Surrogate-model predictions

estimated r2SCAN+rVV10 run on Rh₂P(111) (Fm-3m)/TlBr(110) (Pm-3m) interface (remark: this method failed a lab check: work of separation) finished: W_sep = 0.9 J m⁻²
estimated r2SCAN+rVV10 run on Ca₂SnO₄(010) (Pbam)/OsSb₂(110) (Pnnm) interface finished: W_sep = 1 J m⁻²
estimated r2SCAN+rVV10 run on Im-3m Ta(100) on Pm-3m VRh3(111) finished: W_sep = 5 J m⁻²
estimated r2SCAN+rVV10 run on Nb₂₁S₈(100) (I4/m)/CuAu₃(110) (Pm-3m) interface finished: W_sep = 2.9 J m⁻²
estimated r2SCAN+rVV10 run on Ce(001) on LaGaO₃(010) (remark: this method failed a lab check: a work of adhesion's change between two substrates) finished: W_sep = 3.8 J m⁻²
estimated r2SCAN+rVV10 run on ZrS₂(0001) (P-3m1)/Ba₃P₄(010) (Fdd2) interface finished: W_sep = 0.7 J m⁻²
estimated r2SCAN+rVV10 run on Ti₂AlC(0001) (P6₃/mmc)/LuRh₂(110) (Fd-3m) interface finished: W_sep = 4.7 J m⁻²
estimated r2SCAN+rVV10 run on Ta(110) (Im-3m)/ZrTe₅(021) (Cmcm) interface finished: W_sep = 2.3 J m⁻²
estimated r2SCAN+rVV10 run on I4/mcm CoSn2(110) on P-3m1 PdTe2(0001) finished: W_sep = 1.2 J m⁻²
estimated r2SCAN+rVV10 run on SnO(001) (P4/nmm)/TmN(100) (Fm-3m) interface finished: W_sep = 0.5 J m⁻²
estimated r2SCAN+rVV10 run on V₃Si(100) (Pm-3n)/MgCu₂(110) (Fd-3m) interface finished: W_sep = 3.3 J m⁻²
estimated r2SCAN+rVV10 run on Ca₄As₂O(001) (I4/mmm)/CsHgF₃(100) (Pm-3m) interface finished: W_sep = 2.6 J m⁻²
estimated r2SCAN+rVV10 run on AlB₂(10-12) (P6/mmm)/Ga₄GeO₈(001) (C2/m) interface (remark: this method failed a lab check: work of separation) finished: W_sep = 2.9 J m⁻²
estimated r2SCAN+rVV10 run on TiIr₃(100) (Pm-3m)/Co₂FeAl(110) (Fm-3m) interface finished: W_sep = 5.1 J m⁻²
estimated r2SCAN+rVV10 run on Al(111) on baddeleyite-structured HfO₂(111) (remark: this method failed a lab check: a work of adhesion's change between two substrates) finished: W_sep = 1.2 J m⁻²
estimated r2SCAN+rVV10 run on R-3m Ti5Al2C3(0001) on Fm-3m Co2MnAl(111) finished: W_sep = 4.8 J m⁻²
estimated r2SCAN+rVV10 run on TiN(100) (Fm-3m)/WB₂(10-12) (P6₃/mmc) interface finished: W_sep = 2.6 J m⁻²
estimated r2SCAN+rVV10 run on P-62m Pd2Si(11-21) on Pmn21 WTe2(001) finished: W_sep = 0.8 J m⁻²
estimated r2SCAN+rVV10 run on TiAl(101) on LaB6(111) (calcium hexaboride structure) (remark: this method has passed no lab check, and failed one on pairs that react) finished: W_sep = 2.8 J m⁻²
estimated r2SCAN+rVV10 run on ThGe(100) (Fm-3m)/Ru₄Si₃(001) (Pnma) interface finished: W_sep = 2.8 J m⁻²
estimated r2SCAN+rVV10 run on NbB(010) (Cmcm)/MgB₄(101) (Pnma) interface (remark: this method failed a lab check: work of separation) finished: W_sep = 3.3 J m⁻²
estimated r2SCAN+rVV10 run on CdCl₂(0001) (R-3m)/KAs(001) (P2₁2₁2₁) interface finished: W_sep = 0.3 J m⁻²
estimated r2SCAN+rVV10 run on HfN(100) (Fm-3m)/Nb₃Te(100) (Pm-3n) interface finished: W_sep = 2.8 J m⁻²
estimated r2SCAN+rVV10 run on Im-3m Nb(110) on I4/mcm V5Si3(101) finished: W_sep = 4.4 J m⁻²
estimated r2SCAN+rVV10 run on Ba₃SnO(100) (Pm-3m)/Bi₄Ge₃O₁₂(100) (I-43d) interface (remark: this method failed a lab check: work of separation) finished: W_sep = 2.1 J m⁻²
estimated r2SCAN+rVV10 run on Al(110) (Fm-3m)/Hf₅Te₄(110) (I4/m) interface finished: W_sep = 1.1 J m⁻²
estimated r2SCAN+rVV10 run on Al(001) on Ca-ended CaSnO₃(010) (remark: this method failed a lab check: a work of adhesion's change between two substrates) finished: W_sep = 1.4 J m⁻²
estimated r2SCAN+rVV10 run on Rh₂S₃(100) (Pbcn)/MoO₃(100) (Pnma) interface finished: W_sep = 0.3 J m⁻²
estimated r2SCAN+rVV10 run on Ni(111) on Al-ended Ti2AlN(0001) (211 MAX structure) (remark: this method has passed no lab check, and failed one on pairs that react) finished: W_sep = 4.5 J m⁻²
estimated r2SCAN+rVV10 run on HfB₂(10-11) (P6/mmm)/Hf₂Si(001) (I4/mcm) interface finished: W_sep = 4.7 J m⁻²
estimated r2SCAN+rVV10 run on MgH₂(101) (P4₂/mnm)/SrS(100) (Fm-3m) interface finished: W_sep = 0.7 J m⁻²
estimated r2SCAN+rVV10 run on LaRh₂(100) (Fd-3m)/TiRu(110) (Pm-3m) interface finished: W_sep = 3.7 J m⁻²